Surrogate-model predictions

wurtzite AlN, B in place of one Al atom paired with an extra, interstitial Al atom by ML-estimated HSE06 => association energy for B_Al(0) + Al_i(+2) → B_Al–Al_i(+2) 2.25 eV
C-type Sc2O3, B on Sc's site next to Ba on Sc's site by estimated HSE06 => defect-pair binding energy for B_Sc(0) + Ba_Sc(+1) → B_Sc–Ba_Sc(+1) 1.76 eV
HfZrO4 (Pc), first-neighbour pair formed by substitutional Zn on the Zr site and one Si atom in place of a host Hf atom, an ordered alloy by ML-HSE06 => binding energy of the pair in charge state -2 0.62 eV
β-Si3N4, single Si vacancy paired with Ga at a site normally held by N at nearest-neighbour distance by ML-predicted HSE06 => neutral complex dissociation energy 7.92 eV
β-Ga2O3 (C2/m), As substituting for Ga directly beside a single Ti atom replacing Ga by ML-predicted HSE06 => binding energy associated with As_Ga(0) + Ti_Ga(0) → As_Ga–Ti_Ga(0) 0.05 eV
o-HfO2 (Pca21), C_O-Nb_Hf complex by ML-estimated HSE06 => binding energy (positive if they attract) (C_O(+4) + Nb_Hf(+1) → C_O–Nb_Hf(+5)) 0.02 eV
zinc-blende GaP (F-43m), Mo occupying one Ga site in the first coordination shell of the Ga interstitial by estimated HSE06 => binding energy (positive if they attract) (Mo_Ga(+1) + Ga_i(+2) → Mo_Ga–Ga_i(+3)) 0.26 eV
4H-SiC (P63mc), substitutional chlorine on the carbon sublattice next to a chlorine atom at an interstitial site by ML-HSE06 => equilibrium binding energy at the valence band's top -1.23 eV
sinoite (Si2N2O), nearest-neighbor pair of an extra, interstitial Cr atom and a Mn atom occupying a Si site by ML-HSE06 => equilibrium binding energy at the conduction band's bottom -0.05 eV
zinc-blende InP, substitutional As on the In site and an extra K atom between lattice sites on neighbouring sites by ML-HSE06 => binding energy with pair and constituents neutral 0.43 eV
bixbyite In2O3, cobalt atom at an interstitial site paired with a chromium interstitial by ML-predicted HSE06 => fixed-charge binding energy (q = +1) 0.43 eV
silicon, nearest-neighbour pair of Sc substituting for Si and Sn at a site normally held by Si by surrogate HSE06 => binding energy of the neutral pair 0.25 eV
θ-Al2O3 (C2/m), S_O-V_O complex by ML-predicted HSE06 => complex binding energy for total charge 0 0.29 eV
hexagonal La2O3, 1NN complex of the S-on-O substitution with Ga on the La sublattice by estimated HSE06 => binding energy in the neutral charge state 1.24 eV
diamond-cubic Ge (Fd-3m), first-neighbour pair formed by one Bi atom in place of a host Ge atom and one Li atom in an interstitial position by ML-HSE06 => fixed-charge binding energy (q = 0) 0.06 eV
wurtzite ZnO (P63mc), P substituting for O adjacent to interstitial Be by ML-estimated HSE06 => fixed-charge binding energy (q = +1) 1.55 eV
wurtzite GaN, Cd_Ga-Na_i pair by surrogate HSE06 => pair binding energy (Cd_Ga(-1) + Na_i(+1) → Cd_Ga–Na_i(0)) 0.63 eV
baddeleyite (ZrO2), interstitial H atom adjacent to N at an interstitial site by surrogate HSE06 => binding energy (positive if they attract) (H_i(+1) + N_i(+1) → H_i–N_i(+2)) 0.19 eV
h-BN (P63/mmc), titanium at a boron site next to yttrium in place of one boron atom by estimated HSE06 => neutral-state association energy 0.74 eV
SiGe, ordered as zinc blende (the real alloy is random), 1NN complex of the In_Ge substitutional defect with the P-on-Si substitution by estimated HSE06 => binding energy for E_F pinned at mid-gap 0.72 eV
MgO (Fm-3m), substitutional Sc on the Mg site directly beside Ga on the Mg sublattice by estimated HSE06 => binding energy (positive if they attract) (Ga_Mg(+1) + Sc_Mg(+1) → Ga_Mg–Sc_Mg(+2)) -0.41 eV
bulk 2H-MoS2, nearest-neighbour configuration of one Ti atom in place of a host Mo atom and a single Hf atom replacing Mo by estimated HSE06 => binding energy (positive if they attract) (Hf_Mo(-1) + Ti_Mo(-1) → Hf_Mo–Ti_Mo(-2)) -0.05 eV
sphalerite ZnTe, nearest-neighbor pair of substitutional Zr on the Zn sublattice and C substituting for Te by surrogate HSE06 => neutral binding energy 3.64 eV
InGaZnO4 (P2/m), Ti at a site normally held by In and a vacant Zn site on neighbouring sites, an ordered alloy by ML-estimated HSE06 => energy gain upon Ti_In(+1) + v_Zn(+1) → Ti_In–v_Zn(+2) -0.24 eV
zinc-blende GaAs, substitutional F on the As sublattice next to Re substituting for Ga by ML-predicted HSE06 => binding energy with pair and constituents neutral 0.99 eV
rutile SnO2, B on Sn's site next to Sc on Sn's site by ML-HSE06 => association energy for B_Sn(0) + Sc_Sn(-1) → B_Sn–Sc_Sn(-1) 0.67 eV
rhombohedral LaAlO3, substitutional Cl on the O sublattice next to a Sr atom occupying an Al site by ML-estimated HSE06 => energy released by the reaction Cl_O(+1) + Sr_Al(0) → Cl_O–Sr_Al(+1) 0.49 eV
2H-WS2 (P63/mmc), Na_W-Sr_W complex by ML-HSE06 => energy released by the reaction Na_W(-1) + Sr_W(-2) → Na_W–Sr_W(-3) 0.77 eV